Estimates for ideal, clean interfaces

SrGa4(112) (I4/mmm) deposited on HoHg(110) (Pm-3m); ML-predicted r2SCAN+rVV10; work of separation: 1.79 J/m²
Ag(001) on CaMoO4(112) (scheelite structure); ML-predicted r2SCAN+rVV10 (remark: this method failed a lab check: a work of adhesion's change between two substrates); work of separation: 0.59 J/m²
BaTiO3(110) (P4mm) deposited on Nd2S3(101) (Pnma); ML-predicted r2SCAN+rVV10; work of separation: 0.94 J/m²
Rh(001)/W2C(111) (ζ-Fe2N type) interface; ML-predicted r2SCAN+rVV10 (remark: this method has passed no lab check, and failed one on pairs that react); work of separation: 4.93 J/m²
Zr(0001)/Sn-terminated Zr2SnC(0001) (211 MAX type) interface; ML-predicted r2SCAN+rVV10 (remark: this method has passed no lab check, and failed one on pairs that react); work of separation: 3.5 J/m²
Pm-3m BaNbO3(100) on Pmmn Cu3Al(021); ML-predicted r2SCAN+rVV10; work of separation: 1.81 J/m²
P63/mmc Nb2AlC(0001) on P4/mbm Hf3Si2(111); ML-predicted r2SCAN+rVV10; work of separation: 4.19 J/m²
NiSi2(110) (Fm-3m) deposited on Cu2GeSe3(010) (Cc); ML-predicted r2SCAN+rVV10 (remark: this method failed a lab check: work of separation); work of separation: 1.36 J/m²
V3B2(100) (P4/mbm) deposited on ZnCN2(100) (I-42d); ML-predicted r2SCAN+rVV10 (remark: this method failed a lab check: work of separation); work of separation: 1.97 J/m²
P63/mmc Sc2O2S(0001) on R-3m KErS2(0001); ML-predicted r2SCAN+rVV10; work of separation: 0.24 J/m²
Mo3Al2C(100) (P4_132) deposited on Ir(110) (Fm-3m); ML-predicted r2SCAN+rVV10; work of separation: 5.45 J/m²
Zr5Te6(11-20) (P-3m1) deposited on MgCu2(110) (Fd-3m); ML-predicted r2SCAN+rVV10; work of separation: 1.96 J/m²
P-3m1 Ti2O(01-11) on Pm-3m ZrIr3(100); ML-predicted r2SCAN+rVV10; work of separation: 5.28 J/m²
YAg(110) (Pm-3m) deposited on V3B4(001) (Immm); ML-predicted r2SCAN+rVV10; work of separation: 3.31 J/m²
PdSi(101) (Pnma) deposited on Cs2S(001) (Pnma); ML-predicted r2SCAN+rVV10 (remark: this method failed a lab check: work of separation); work of separation: 0.8 J/m²
P-6m2 LiPd(0001) on R-3m Ca2PI(10-14); ML-predicted r2SCAN+rVV10 (remark: this method failed a lab check: work of separation); work of separation: 1.3 J/m²